Rb2ZnCl4(001) slab (space group Pnma, #62), from the bulk band edges by ML-r2SCAN+rVV10 → electron affinity 1.53 eV
BaHo2PdO5(110) slab (space group P4/mbm, #127), from the bulk band edges by ML-HSE06 (remark: 4f levels left out) → electron affinity 0.36 eV
Mg2PdF8 (space group C2/m), (001) surface, from the bulk band edges by ML-r²SCAN → electron affinity 7.23 eV
In5Ru2O12(11-2) slab (space group C2/m, #12), from the bulk band edges by ML-r²SCAN → electron affinity 5.17 eV
Mg4ScNbO8 (space group P21/c), (10-2) surface, from the bulk band edges by ML-HSE06 → electron affinity 1.96 eV
C6H13NO4(010) slab (space group P2/c, #13), from the bulk band edges by ML-HSE06 → electron affinity 0.68 eV
SrCdGeS4 (space group P21/m), (001) surface, from the bulk band edges by ML-HSE06 → electron affinity 2.15 eV
ordered Sc0.6In0.4N(10-13) slab (space group P-3m1, #164), from the bulk band edges by ML-r²SCAN → electron affinity 3.09 eV
Ba2CrO4 (space group P21/c), (011) surface, from the bulk band edges by ML-r2SCAN+U → electron affinity 1.27 eV
VPaO5(100) slab (space group C2/c, #15), from the bulk band edges by ML-r²SCAN → electron affinity 4.98 eV
TaRhSn(310) slab (space group F-43m, #216), from the bulk band edges by ML-r²SCAN → electron affinity 3.63 eV
Rb2AlF5(110) slab (space group P4/mmm, #123), from the bulk band edges by ML-r²SCAN → electron affinity -0.55 eV